Within ML-r²SCAN, the potassium iridium zinc hydride KIrZnH6 (space group P312, No. 149) is found to have a vibrational contribution to the free energy at 298 K of 124 meV per atom. Within ML-r2SCAN+U, Fe2PoBr8 (space group C2/m, No. 12) is found to have a vibrational contribution to the free energy at 298 K of -65 meV per atom. Within ML-r²SCAN, MnCu3Te2S2 (space group C2, No. 5) is found to have a vibrational contribution to the free energy at 298 K of -34 meV per atom. the lead scandium ruthenium oxide Pb3ScRu2O9 (space group P63/mmc, No. 194) was studied in ML-r²SCAN, where its vibrational contribution to the free energy at 298 K equals 17 meV per atom. Within ML-r2SCAN+rVV10, Ni2Ba4SbTeSe4N5 (space group I-4, No. 82) is found to have a vibrational contribution to the free energy at 298 K of -14 meV per atom. Within ML-r²SCAN, K4V2O5S2 (space group C2/m) is found to have a vibrational contribution to the free energy at 298 K of 5 meV per atom. Within ML-r2SCAN+U, the yttrium tungsten oxide YWO4 (space group Cmmm, No. 65) is found to have a vibrational contribution to the free energy at 298 K of 36 meV per atom. cadmium silicon phosphide chalcopyrite was studied in ML-r²SCAN, where its vibrational contribution to the free energy at 298 K equals 9 meV per atom.